Estimated by a model fitted to DFT

monoclinic HfO2, As substituting for Hf paired with a C atom occupying an O site
functional: surrogate HSE06
binding energy of the pair in charge state +3: 2.84 eV